* Sr4CoNbO8 in Cmmm, at 300 K: ML-r²SCAN+U isotopically pure lattice thermal conductivity 7 W/(m K)
* RbKCl2F2 in I4mm: ML-r2SCAN mean lattice thermal conductivity with one isotope of each element at 300 K by the Boltzmann equation in r2SCAN 0.9 W/(m K)
* RuAs$_{3}$O$_{9}$ in P$\bar{1}$, No. 2, evaluated at temperature T = 300 K: ML-r2SCAN isotopically pure lattice thermal conductivity 8 W/(m K)
* SrTiIrO$_{6}$ in P312, No. 149, evaluated at temperature T = 300 K: ML-r2SCAN isotopically pure lattice thermal conductivity 4 W/(m K)
* LaYGeS4 in Amm2, at 300 K: ML-r²SCAN+rVV10 isotopically pure lattice thermal conductivity 2.1 W/(m K)
* La(CN$_{2}$)F in Cmcm, No. 63: ML-r2SCAN mean lattice thermal conductivity with one isotope of each element at 300 K by the Boltzmann equation in r2SCAN 3 W/(m K)
* CdZnCo$_{2}$F$_{8}$ in Pmm2, No. 25, evaluated at temperature T = 300 K: ML-r²SCAN+U isotopically pure lattice thermal conductivity 3.0 W/(m K)
* SrMg2Sb2 in P-3m1: ML-r²SCAN+rVV10 mean lattice thermal conductivity with one isotope of each element at 300 K by the Boltzmann equation in r2SCAN 8 W/(m K)
* MgCdHg$_{2}$Se$_{4}$ in I$\bar{4}$2m, No. 121: ML-r²SCAN+rVV10 mean lattice thermal conductivity with one isotope of each element at 300 K by the Boltzmann equation in r2SCAN 0.6 W/(m K)
* LiPrS$_{2}$ in R$\bar{3}$m, No. 166: ML-r²SCAN+rVV10 mean lattice thermal conductivity with one isotope of each element at 300 K by the Boltzmann equation in r2SCAN 2.1 W/(m K)
* Cu$_{2}$BeSiS$_{4}$ in P222, No. 16: ML-r²SCAN+rVV10 mean lattice thermal conductivity with one isotope of each element at 300 K by the Boltzmann equation in r2SCAN 7 W/(m K)
* lithium tellurite (Li$_{2}$TeO$_{3}$) in C2/c, No. 15: ML-r2SCAN mean lattice thermal conductivity with one isotope of each element at 300 K by the Boltzmann equation in r2SCAN 6 W/(m K)
* strontium cyanamide (SrCN$_{2}$) in R$\bar{3}$m, No. 166, evaluated at temperature T = 300 K: ML-r2SCAN isotopically pure lattice thermal conductivity 8 W/(m K)
* Na2ZnGeSe4 in I-4, at 300 K: ML-r²SCAN+rVV10 isotopically pure lattice thermal conductivity 0.8 W/(m K)
* lithium antimonate (LiSbO$_{3}$) in R$\bar{3}$, No. 148, temperature: 300: ML-r2SCAN mean lattice thermal conductivity with one isotope of each element at 300 K by the Boltzmann equation in r2SCAN 8 W/(m K)
* LiCd$_{7}$AgS$_{8}$ in Pbcm, No. 57, evaluated at temperature T = 300 K: ML-r²SCAN+rVV10 isotopically pure lattice thermal conductivity 1.1 W/(m K)
* Mn$_{2}$SnS$_{6}$ in C222$_{1}$, No. 20: ML-r²SCAN+rVV10 mean lattice thermal conductivity with one isotope of each element at 300 K by the Boltzmann equation in r2SCAN 11 W/(m K)
* TiGe$_{2}$N$_{4}$ in P4/nmm, No. 129, temperature: 300: ML-r²SCAN+rVV10 mean lattice thermal conductivity with one isotope of each element at 300 K by the Boltzmann equation in r2SCAN 55 W/(m K)
* Ra$_{3}$CaPb$_{2}$O$_{6}$ in P6$_{3}$mc, No. 186, evaluated at temperature T = 300 K: ML-r2SCAN isotopically pure lattice thermal conductivity 1.4 W/(m K)
* ZnCoAs$_{4}$P$_{4}$O$_{20}$ in P2$_{1}$/c, No. 14, evaluated at temperature T = 300 K: ML-r²SCAN+U isotopically pure lattice thermal conductivity 2.2 W/(m K)
* Sr$_{7}$Zr(AlO$_{3}$)$_{6}$ in R$\bar{3}$, No. 148, evaluated at temperature T = 300 K: ML-r2SCAN isotopically pure lattice thermal conductivity 1.3 W/(m K)
* RaEuSc$_{2}$Bi$_{2}$IO$_{8}$ in P4/mmm, No. 123, evaluated at temperature T = 300 K: ML-r2SCAN isotopically pure lattice thermal conductivity 4 W/(m K)
* LiSrNO$_{4}$ in P4mm, No. 99, evaluated at temperature T = 300 K: ML-r²SCAN+rVV10 isotopically pure lattice thermal conductivity 2.8 W/(m K)
* ZrTi$_{2}$Pt$_{4}$Sb$_{4}$ in I$\bar{4}$2m, No. 121, temperature: 300: ML-r2SCAN mean lattice thermal conductivity with one isotope of each element at 300 K by the Boltzmann equation in r2SCAN 10 W/(m K)
* Sr$_{5}$Sc$_{4}$Ga$_{2}$O$_{14}$ in P6$_{3}$, No. 173, temperature: 300: ML-r2SCAN mean lattice thermal conductivity with one isotope of each element at 300 K by the Boltzmann equation in r2SCAN 1.6 W/(m K)
* Ca15Ag6PoS17 in P-1, at 300 K: ML-r²SCAN+rVV10 isotopically pure lattice thermal conductivity 1.6 W/(m K)
* W3MoSe4S4 in P-6m2, at 300 K: ML-r²SCAN+rVV10 isotopically pure lattice thermal conductivity 81 W/(m K)
* InGa$_{4}$Sb$_{5}$ in Imm2, No. 44, temperature: 300: ML-r2SCAN mean lattice thermal conductivity with one isotope of each element at 300 K by the Boltzmann equation in r2SCAN 17 W/(m K)
* AgHgVO$_{4}$ in C2, No. 5: ML-r2SCAN mean lattice thermal conductivity with one isotope of each element at 300 K by the Boltzmann equation in r2SCAN 1.1 W/(m K)
* Ba$_{2}$Mg$_{2}$As$_{2}$Se in R$\bar{3}$m, No. 166: ML-r²SCAN+rVV10 mean lattice thermal conductivity with one isotope of each element at 300 K by the Boltzmann equation in r2SCAN 5 W/(m K)
* Mg3ZrAl3As3S5 in Pmm2, temperature: 300: ML-r²SCAN+rVV10 mean lattice thermal conductivity with one isotope of each element at 300 K by the Boltzmann equation in r2SCAN 12 W/(m K)
* CuGaSiTe$_{4}$ in I$\bar{4}$, No. 82, evaluated at temperature T = 300 K: ML-r²SCAN+rVV10 isotopically pure lattice thermal conductivity 6 W/(m K)